Machine-learning estimates, not calculations

When Pm-3m TiRu(111) on Im-3m K(110) is calculated with ML-predicted r²SCAN+rVV10, the work of separation is 1.21 J/m².

When the body-centered cubic Na(111)/cubic Ir(111) interface is calculated with ML-predicted r²SCAN+rVV10, the work of separation is 2.03 J/m².

When the hexagonal Mo2GaC(0001)/trigonal CaMg2As2(0001) interface is calculated with ML-predicted r²SCAN+rVV10 (remark: this method failed a lab check: work of separation), the work of separation is 2 J/m².

When Fd-3m C(110) on P63/mmc MoTe2(0001) is calculated with ML-predicted r²SCAN+rVV10, the work of separation is 0.44 J/m².

When the hexagonal Zr5Al3C(0001)/trigonal BaMg2Sb2(0001) interface is calculated with ML-predicted r²SCAN+rVV10 (remark: this method failed a lab check: work of separation), the work of separation is 2.55 J/m².

When the trigonal SiTe2(01-11)/TiO2(112) (I41/amd) interface is calculated with ML-predicted r²SCAN+rVV10 (remark: this method failed a lab check: work of separation), the work of separation is 0.52 J/m².

When the tetragonal Ba2ZrO4(001)/tetragonal Sr4P2O(001) interface is calculated with ML-predicted r²SCAN+rVV10, the work of separation is 0.8 J/m².

When the rhombohedral Bi3Se4(0001)/hexagonal YCu5(0001) interface is calculated with ML-predicted r²SCAN+rVV10, the work of separation is 2.02 J/m².

We ran ML-predicted r²SCAN+rVV10 on the tetragonal TaRu(110)/cubic RuAl(111) interface and found that its work of separation is 5.24 J/m².

When R-3m PtTe(0001) on Amm2 La4O4Se3(100) is calculated with ML-predicted r²SCAN+rVV10 (remark: this method failed a lab check: work of separation), the work of separation is 0.41 J/m².

When the hexagonal MnBi(10-10)/h-YInO3(10-10) interface is calculated with ML-predicted r²SCAN+rVV10 (remark: this method failed a lab check: work of separation), the work of separation is 0.86 J/m².

We ran ML-predicted r²SCAN+rVV10 on the orthorhombic NiGe(101)/tetragonal FeNi(101) interface and found that its work of separation is 3.49 J/m².

When the orthorhombic CaTiO3(001)/monoclinic Sr2B2O5(001) interface is calculated with ML-predicted r²SCAN+rVV10, the work of separation is 1.14 J/m².

When Al(001) on TaN(001) (rock salt structure) is calculated with ML-predicted r²SCAN+rVV10 (remark: this method has passed no lab check, and failed one on pairs that react), the work of separation is 2.13 J/m².

When the hexagonal ScB2(0001)/cubic ScAl3(110) interface is calculated with ML-predicted r²SCAN+rVV10, the work of separation is 4.16 J/m².

When R-3m AgScO2(0001) on R-3m Ba3P2O8(0001) is calculated with ML-predicted r²SCAN+rVV10, the work of separation is 1.13 J/m².

We ran ML-predicted r²SCAN+rVV10 on the C49 ZrSi2(001)/NaCl-type ThP(100) interface and found that its work of separation is 1.54 J/m².

We ran ML-predicted r²SCAN+rVV10 on the tetragonal BaNb4O6(100)/hexagonal ZrNi3(10-10) interface and found that its work of separation is 3.25 J/m².

When Cmcm ZrGe2(010) on I4/mcm Ta2B(001) is calculated with ML-predicted r²SCAN+rVV10, the work of separation is 4.73 J/m².

We ran ML-predicted r²SCAN+rVV10 on the tetragonal BAsO4(100)/cubic CaO(100) interface and found that its work of separation is 0.52 J/m².

When Pm-3m VTc(110) on P4/nmm Ba2OTe(001) is calculated with ML-predicted r²SCAN+rVV10 (remark: this method failed a lab check: work of separation), the work of separation is 1.06 J/m².

When the inverse perovskite Ti3InN(100)/hexagonal PdTe(0001) interface is calculated with ML-predicted r²SCAN+rVV10, the work of separation is 2.95 J/m².

When the cubic ScAuSn(100)/tetragonal SnO2(110) interface is calculated with ML-predicted r²SCAN+rVV10, the work of separation is 1.87 J/m².

We ran ML-predicted r²SCAN+rVV10 on P4/nmm InBi(001) on I4/mcm CuAl2(101) and found that its work of separation is 0.81 J/m².

We ran ML-predicted r²SCAN+rVV10 on Pm-3m FeCo(110) on Pbcm CaNb2O4(011) (remark: this method failed a lab check: work of separation) and found that its work of separation is 1.91 J/m².

When Pm-3m MgAu(110) on R-3m Ba3As2O8(01-12) is calculated with ML-predicted r²SCAN+rVV10 (remark: this method failed a lab check: work of separation), the work of separation is 0.98 J/m².

We ran ML-predicted r²SCAN+rVV10 on the hexagonal C(0001)/β-Mg2Si(111) interface (remark: this method failed a lab check: work of separation) and found that its work of separation is 0.46 J/m².

When I-42m Cu2CdSnS4(001) on Cmc21 K2Se3(010) is calculated with ML-predicted r²SCAN+rVV10, the work of separation is 0.54 J/m².

We ran ML-predicted r²SCAN+rVV10 on the orthorhombic Ti6Ge5(010)/hexagonal Hf5Si3(10-10) interface and found that its work of separation is 4.62 J/m².

When the delafossite PtCoO2(0001)/cubic PrB6(111) interface is calculated with ML-predicted r²SCAN+rVV10, the work of separation is 4.81 J/m².

We ran ML-predicted r²SCAN+rVV10 on the orthorhombic TaNi3(001)/orthorhombic Ag3Sn(100) interface and found that its work of separation is 2.9 J/m².

We ran ML-predicted r²SCAN+rVV10 on the cubic TiN(100)/tetragonal BiOCl(001) interface (remark: this method failed a lab check: work of separation) and found that its work of separation is 0.56 J/m².